Estimates for ideal, clean interfaces

We ran ML-estimated r²SCAN+rVV10 on Pnma NiGe(011) on C2/c PrNbO4(22-1) (remark: this method failed a lab check: work of separation) and found that its work of separation is 0.9 J/m².
We ran ML-estimated r²SCAN+rVV10 on cubic ZnSe (110) with a tetragonal BaTe2 (101) overlayer and found that its work of separation is 0.5 J/m².
When Sn(100) on MoN(10−11) (δ-MoN structure) is calculated with ML-estimated r²SCAN+rVV10 (remark: this method has passed no lab check, and failed one on pairs that react), the work of separation is 1.9 J/m².
We ran ML-estimated r²SCAN+rVV10 on cubic HfRu (111) with an orthorhombic Pt3Ge2 (101) overlayer and found that its work of separation is 3.9 J/m².
When tetragonal WB (001) with a tetragonal VNi3 (101) overlayer is calculated with ML-estimated r²SCAN+rVV10, the work of separation is 5.3 J/m².
When orthorhombic W2C (111) with a cubic Ta3Al2C (100) overlayer is calculated with ML-estimated r²SCAN+rVV10, the work of separation is 5.4 J/m².
When Al3Sc (111)/tugarinovite-type MoO2 (100) is calculated with ML-estimated r²SCAN+rVV10 (remark: this method has passed no lab check, and failed one on pairs that react), the work of separation is 2.1 J/m².
We ran ML-estimated r²SCAN+rVV10 on Ga(010) on HfN(001) (rock salt structure) (remark: this method has passed no lab check, and failed one on pairs that react) and found that its work of separation is 2.1 J/m².
We ran ML-estimated r²SCAN+rVV10 on cubic CuI (110) with a SiO2 (110) (I-42d) overlayer and found that its work of separation is 0.7 J/m².
When Pm-3m LiTl(110) on P42/mnm TaO2(100) is calculated with ML-estimated r²SCAN+rVV10, the work of separation is 0.9 J/m².
We ran ML-estimated r²SCAN+rVV10 on Pnma CoB(210) on I4mm Pb2ZrTiO6(110) [perovskite (100)] (remark: this method failed a lab check: work of separation) and found that its work of separation is 1.5 J/m².
We ran ML-estimated r²SCAN+rVV10 on hexagonal La (0001) with an orthorhombic ScGe (111) overlayer and found that its work of separation is 2 J/m².
When rhombohedral Sr3V2O8 (0001) with a cubic HfW2 (111) overlayer is calculated with ML-estimated r²SCAN+rVV10 (remark: this method failed a lab check: work of separation), the work of separation is 2 J/m².
When rhombohedral RbLuS2 (10-14) with a tetragonal TaRu (101) overlayer is calculated with ML-estimated r²SCAN+rVV10 (remark: this method failed a lab check: work of separation), the work of separation is 1.4 J/m².
When Cmcm CaAg(001) on Fd-3m Si(111) is calculated with ML-estimated r²SCAN+rVV10 (remark: this method failed a lab check: work of separation), the work of separation is 2.4 J/m².
When Mg (0001)/β-YF3-type YF3 (001) is calculated with ML-estimated r²SCAN+rVV10 (remark: this method failed a lab check: a work of adhesion's change between two substrates), the work of separation is 0.7 J/m².